Within ML-r2SCAN+rVV10 with HSE06 band edges, the RuP2(010)/InSb(110) heterointerface is found to have a VBO (RuP2 relative to InSb) of -0.80 eV.